A fitted model's guesses for real and hypothetical materials (not simulated directly).

We ran ML-r2SCAN+rVV10 with HSE06 band edges on 1L Bi2Te3/RhTe2 (remark: this method failed a lab check) and found that its n-type SBH is -0.23 eV.

We ran ML-HSE06 on Mn2ZrSeO8 (space group Cmmm) and found that its electronic dielectric constant is 5.02.

We ran ML-r2SCAN+rVV10 with HSE06 band edges on Bi (0001) (R-3m) on MgCN2 (01-12) (R-3m) (remark: this method failed a lab check) and found that its n-type SBH is 2.91 eV.

We ran an ML model of the study of a defect (r2SCAN, against HSE06's band edges) on interstitial chlorine in BeAl2SiN4 (space group Pc) (remark: further charges may be stable) and found that its E_f(defect) at E_F = (E_V + E_C)/2 for the most favorable chemical potentials is 8.67 eV.

When 1L BiOCl/In (001) is calculated with ML-r2SCAN+rVV10, the unrelaxed work of adhesion is 0.27 J/m^2.

When Al on C's site in C19H16N2 (space group P-1) is calculated with an ML model of the study of a defect (r2SCAN, against HSE06's band edges, with one trapped carrier's self-interaction removed) (remark: further charges may be stable), the E_f(defect) at E_F = (E_V + E_C)/2 for the most favorable chemical potentials is 4.37 eV.

When interstitial lithium in TbBi2O4Br (space group P4/mmm) (Δμ at the growth limit of lowest defect ΔH_f) is calculated with ML-r2SCAN with HSE06 band edges (remark: further charges may be stable), the formation energy ΔE_f with the Fermi level at the center of the bandgap is 0.12 eV.

We ran ML-r2SCAN on Li13Zn11N12 (space group P1) and found that its enthalpy of formation is -0.37 eV per atom.

When a Zr2Pd/4H-SiC (000-1) stack is calculated with ML-r2SCAN, the interface energy per unit area is 1.01 J/m^2.

When CsNaSi2O5 (space group P21/c) (at 300 K) is calculated with ML-r2SCAN, the κ_lat without phonon-isotope scattering is 1.51 W/m·K.

We ran ML-r2SCAN+rVV10 on 1L PtTe2/Pt (111) and found that its unrelaxed work of adhesion is 1.79 J/m^2.

We ran ML-r2SCAN on a Nb3Pb gate on ZrO2, with 7 O/nm² at the interface (remark: a learned potential made the glass; this method failed a lab check) and found that its effective workfunction Φ_eff is 4.23 eV.

We ran ML-r2SCAN on crystalline WMoN2 on amorphous HfO2 (remark: a learned potential made the glass; this method failed a lab check) and found that its effective workfunction Φ_eff is 4.37 eV.

When Rb2HfBr4Cl2 (space group I4/mmm) is calculated with ML-HSE06, the predicted energy gap is 4.35 eV.

We ran ML-r2SCAN with HSE06 band edges on a magnesium antisite on the silicon site in Mg2Si3O8 (space group C2/m) (Δμ at the growth limit of lowest defect ΔH_f) (remark: further charges may be stable) and found that its formation energy ΔE_f with the Fermi level at the center of the bandgap is -0.14 eV.

We ran ML-r2SCAN+rVV10 on AgCu2ScTe4 (space group R3m) and found that its modulus of elasticity in shear is 10.3 GPa.

When GaP0.5625Sb0.4375/GaAs0.25P0.625Sb0.125 on a (110) Si substrate is calculated with ML-HSE06+SOC (remark: this method failed a lab check), the valence band offset ΔE_v (positive if lower in GaAs0.25P0.625Sb0.125) is 0.46 eV.

When Cu2MnO4 (space group Imma) is calculated with ML-r2SCAN+U, the predicted energy gap is 0.09 eV.

We ran ML-r2SCAN on the (0001) surface of La2CoAg (space group P3m1) and found that its γ_surf is 0.57 J/m^2.

When KTlRe2O8 (space group C2/c) is calculated with ML-r2SCAN, the K_0 is 22.7 GPa.

We ran ML-r2SCAN on the Pd host with Na solute at T = 400 K and found that its Gibbs energy of GB segregation is -0.30 eV.

When a neutral missing scandium atom in ScFe6Rh4 (space group R-3m) (Sc-rich) is calculated with ML-r2SCAN, the defect formation enthalpy ΔH_f is 3.83 eV.

When LaCEr (space group P4/nmm) is calculated with ML-r2SCAN, the enthalpy of formation is -0.32 eV per atom.

When Nb2AlC (0001) (P63/mmc) on top of Ba2ZrS4 (001) (I4/mmm) is calculated with ML-r2SCAN+rVV10 (remark: this method failed a lab check), the work per unit area to separate the interface into two free surfaces is 1.82 J/m^2.

When the (11-21) surface of Sn3Te (space group P6/mmm) is calculated with ML-r2SCAN, the WF is 4.15 eV.

We ran ML-r2SCAN, quasi-harmonic to first order on CaNi2Ge (space group Pmmn) and found that its mean linear thermal expansion coefficient at 300 K from r2SCAN is 12.7 ppm/K.

When a Zn (0001)/W5Si3 (101) stack is calculated with ML-r2SCAN+rVV10 (remark: this method failed a lab check), the reversible work per unit area to separate the interface into two free surfaces is 2.45 J/m^2.

When a native germanium interstitial in Sr9Nb2Ge6O26 (space group R-3m) is calculated with ML-HSE06 (remark: further charges may be stable), the (+/0) charge transition level above the VBM is 3.74 eV.

When CaLa2CoO6 (space group P-1) is calculated with ML-r2SCAN+U and HSE06, the static ε_r is 22.9.

We ran ML-r2SCAN on the Cu host with Fe solute at T = 600 K and found that its Gibbs energy of GB segregation is -0.15 eV.

When Nb2TeAsSe2 (space group P4/m) is calculated with ML-r2SCAN, the predicted energy gap is 0.00 eV.

We ran ML-r2SCAN+rVV10 on a neutral missing aluminum atom in InAlSb2 (space group I-42d) (Al-rich) and found that its defect formation enthalpy ΔH_f is 2.85 eV.